Task: estimate the ML-r2SCAN+rVV10 result for the AgMg(110)–silica(110) (rutile structure) interface (remark: this method failed a lab check).
Answer: work of separation (WoS) 1.3 J m-2

Task: estimate the ML-r2SCAN+rVV10 result for ordered Cs0.2Na0.8Br [Immm].
Answer: electron effective mass 0.4 m0

Task: estimate the ML-r2SCAN+rVV10 with HSE06 band edges result for a cubic vanadium nitride (100)/tetragonal lanthanum copper oxysulfide (102) Schottky contact (remark: this method failed a lab check).
Answer: n-type Schottky barrier 1.5 eV

Q: What does ML-r2SCAN give for KBP4O12 [C2/m] (evaluated at temperature T = 300 K)?
A: The lattice thermal conductivity κl in the absence of isotopic disorder is 1.4 W/m-K.

Task: estimate the ML-r2SCAN result for FeRu6Al5 [Immm].
Answer: bulk resistivity at room temperature 28 micro-ohm cm

Task: estimate the ML-r2SCAN+rVV10 with HSE06 band edges result for the nickel ditelluride–single-layer α-In2Se3 (octahedral indium down) interface (remark: this method failed a lab check).
Answer: n-type Schottky barrier -0.3 eV

Q: What does ML-r2SCAN give for K2CdZnF6 [Fm-3m] (remark: without LO-TO splitting)?
A: The highest phonon wavenumber at q = 0 (without LO–TO splitting) is 522 cm-1.

Task: estimate the ML-r2SCAN+rVV10 result for the gallium(010)–rhenium diboride (10−10) (rhenium diboride structure) interface (remark: this method failed a lab check).
Answer: work of separation (WoS) 3.2 J m-2

Q: What does ML-r2SCAN+rVV10 give for BaAl6Si2Se4S10 [P-1] (evaluated at temperature T = 300 K)?
A: The lattice thermal conductivity κl in the absence of isotopic disorder is 1.1 W/m-K.

Task: estimate the ML-r2SCANh result for CdCrO4 [P21/c] (remark: without LO-TO splitting).
Answer: highest phonon wavenumber at q = 0 (without LO–TO splitting) 1006 cm-1

Q: What does an ML model of the study of a defect (r2SCAN, against HSE06's band edges) give for a Cl interstitial defect (Cl(i)) in Ba2Sr2BeZnS6 [P-1] (remark: further charges may be stable)?
A: The defect formation energy at mid-gap under the most favorable growth conditions is 1.7 eV.

Task: estimate the ML model of a learned potential result for glassy Al0.55Si0.45O1.21N0.34.
Answer: ρ 2.8 g/cm^3

Task: estimate the ML-r2SCAN result for amorphous Co59B41 (remark: a learned potential made the glass).
Answer: ρ 7.7 g/cm^3

Task: estimate the ML-r2SCAN+D3 result for amorphous Sb12Se88 (remark: a learned potential made the glass).
Answer: estimated band gap (tail states excluded) 1.3 eV

Q: What does ML-DD-RSH-CAM give for Si on Zn's site in Mg5ZnO6 [C2/m] (remark: further charges may be stable)?
A: The acceptor ionization energy (0/1−) is 7.2 eV.

Q: What does ML-r2SCAN give for SrDy2NiO5(100) surface [P4/mbm] (from the bulk band edges) (remark: 4f levels left out)?
A: The ionization potential (IP) is 3.8 eV.